Estimates, from a fitted model

# ML-estimated melting point [K]; ML-estimated incompressibility [GPa]; ML-estimated highest Γ-point phonon frequency [wavenumbers]
LaK3Cl6 is 940, 17.4, 247
As3Au2 is 880, 81, 238
Al3I12Ru is 570, 9.6, 383
Hg3Cr3RbHO13 is 810, 40.5, 1385
Cs5Rb2F7 is 950, 26.4, 171
Pb3RhNi7 is 1200, 141, 252
PrLi3Cl6 is 810, 30.2, 307